Li4BaTe3(10-11) surface (R-3m)
functional: ML-r2SCAN+rVV10
surface energy per unit area: 0.41 J/m2

RbTbS2(10-14) surface (R-3m)
functional: ML-r2SCAN
surface energy per unit area: 0.40 J/m2

Ti6Nb2Sb3C2N3(14-50) surface (R3)
functional: ML-r2SCAN
surface energy per unit area: 1.32 J/m2

MgIn9Bi2(112) surface (P4/mmm)
functional: ML-r2SCAN
surface energy per unit area: 0.33 J/m2